Surrogate-model predictions for real and hypothetical materials (not simulated directly)

Within ML-r²SCAN with HSE06's shift, glassy titanium niobium silicon oxide (Nb/(Ti+Nb+Si) = 0.16, Si/(Ti+Nb+Si) = 0.12) (remark: a learned potential made the glass; this method failed a lab check) is found to have an estimated optical band gap (Tauc) of 4.11 eV.
Within ML-r²SCAN with HSE06's shift, glassy W-S-Ga (13 at.% S and 7 at.% Ga, balance W) (remark: a learned potential made the glass; this method failed a lab check) is found to have an estimated optical band gap (Tauc) of 2.81 eV.
Within ML-r²SCAN with HSE06's shift, glassy Te-Se-Ag (39 at.% Se and 15 at.% Ag, balance Te) (remark: a learned potential made the glass; this method failed a lab check) is found to have an estimated optical band gap (Tauc) of 0.44 eV.
Within ML-r²SCAN with HSE06's shift, amorphous Si72Zr15La13 oxide (remark: a learned potential made the glass; this method failed a lab check) is found to have an estimated optical band gap (Tauc) of 6.05 eV.
Within ML-r²SCAN with HSE06's shift, amorphous Si95Ni5 oxide (remark: a learned potential made the glass; this method failed a lab check) is found to have an estimated optical band gap (Tauc) of 6.45 eV.
Within ML-r²SCAN with HSE06's shift, glassy Se-Si-Te (31 at.% Si and 14 at.% Te, balance Se) (remark: a learned potential made the glass; this method failed a lab check) is found to have an estimated optical band gap (Tauc) of 1.96 eV.
glassy LaON (45.5 at.% La, 27.3 at.% O and 27.3 at.% N) was studied in ML-r²SCAN with HSE06's shift (remark: a learned potential made the glass; this method failed a lab check), where its estimated optical band gap (Tauc) equals 2.60 eV.
amorphous Lu94Zn6 oxide was studied in ML-r²SCAN with HSE06's shift (remark: a learned potential made the glass; this method failed a lab check), where its estimated optical band gap (Tauc) equals 4.69 eV.